Estimated by a model fitted to DFT

IrGe4(0001) (P3_121)/NdTe(100) (Fm-3m)
functional: estimated r2SCAN+rVV10
work of separation: 1.6 J/m²

SrRuO3(010) (Pnma)/Ir(111) (Fm-3m)
functional: estimated r2SCAN+rVV10
work of separation: 2.7 J/m²

Pm-3m ScRh3(110) on Im-3m K(110)
functional: estimated r2SCAN+rVV10
work of separation: 1.3 J/m²

VIr3(111) (Pm-3m)/Rh(111) (Fm-3m)
functional: estimated r2SCAN+rVV10
work of separation: 5.8 J/m²

K2S(110) (Fm-3m)/Cs2ZrCl6(110) (Fm-3m)
functional: estimated r2SCAN+rVV10
work of separation: 0.2 J/m²

HfSi2(010) (Cmcm)/Xe(111) (Fm-3m)
functional: estimated r2SCAN+rVV10
remark: this method failed a lab check: work of separation
work of separation: 0.2 J/m²

BaCu2O2(001) (I4_1/amd)/InN(10-10) (P6_3mc)
functional: estimated r2SCAN+rVV10
work of separation: 1.3 J/m²

HfTe2(0001) (P-3m1)/CuRhO2(01-12) (R-3m)
functional: estimated r2SCAN+rVV10
remark: this method failed a lab check: work of separation
work of separation: 0.7 J/m²

AlN(0001)A (P6_3mc)/6H SiC(0001)A
functional: estimated r2SCAN+rVV10
work of separation: 5 J/m²

P63/mmc Ti2AlC(0001) on F-43m BN(111)B
functional: estimated r2SCAN+rVV10
remark: this method failed a lab check: work of separation
work of separation: 3.9 J/m²

LaGa2(0001) (P6/mmm)/CaAl4O7(110) (C2/c)
functional: estimated r2SCAN+rVV10
remark: this method failed a lab check: work of separation
work of separation: 1.9 J/m²

As2Te3(100) (C2/m)/AgScSe2(10-10) (P-3m1)
functional: estimated r2SCAN+rVV10
work of separation: 0.3 J/m²